Li2RhH3 [I-43m]
functional: ML-r2SCAN
ε2^inter(2 eV): 3.13

NiZn2Si [P-3m1]
functional: ML-r2SCAN
ε2^inter(2 eV): 21.0

Mg3RhBi [Pmma]
functional: ML-r2SCAN
ε2^inter(2 eV): 16.8

Ir2PtAu6 [C2/m]
functional: ML-r2SCAN
ε2^inter(2 eV): 21.9

Cu9Ag6As5Se20 [Pm]
functional: ML-r2SCAN
ε2^inter(2 eV): 7.2

Y2Au3GaAl4 [P-4m2]
functional: ML-r2SCAN
ε2^inter(2 eV): 15.2

Ba2Pd3N5 [P-3m1]
functional: ML-r2SCAN
ε2^inter(2 eV): 7.8

Cu2PTeSe4 [P1]
functional: ML-r2SCAN+rVV10
ε2^inter(2 eV): 5.94

Bi3S4 [I-43d]
functional: ML-r2SCAN
ε2^inter(2 eV): 5.89

BaCa2LaAu4 [R-3m]
functional: ML-r2SCAN
ε2^inter(2 eV): 7.0

HfMn2 [R-3m]
functional: ML-r2SCAN
ε2^inter(2 eV): 24.4

PdAu4Sn2 [Cmmm]
functional: ML-r2SCAN
ε2^inter(2 eV): 16.9

SrCr2Cu8Si4Se15 [I4/mmm]
functional: ML-r2SCAN+rVV10
ε2^inter(2 eV): 3.48

La5MgAs6 [C2/m]
functional: ML-r2SCAN
ε2^inter(2 eV): 7.2

La2ScIr4Sb3 [P-4m2]
functional: ML-r2SCAN
ε2^inter(2 eV): 13.3

Ca3Ir2Si2 [Cmcm]
functional: ML-r2SCAN
ε2^inter(2 eV): 12.4